Ba12Lu8In3CoIr3 in P1
functional: ML-r2SCAN
sunlight absorbed by an opaque piece: 48.8 %

Er2CCl in R-3m
functional: ML-r2SCAN
sunlight absorbed by an opaque piece: 63.0 %

W2Ge in I4/mcm, no. 140
functional: ML-r2SCAN
sunlight absorbed by an opaque piece: 41.9 %

UNbB2 in Cmcm, no. 63
functional: ML-r2SCAN
sunlight absorbed by an opaque piece: 42.1 %